{"compound": "GaAs0.625Sb0.375/ZnSe0.6875Te0.3125 grown on Ge(110)", "method": "ML-HSE06 + spin-orbit coupling", "estimated first layer's gap [eV]": 0.82}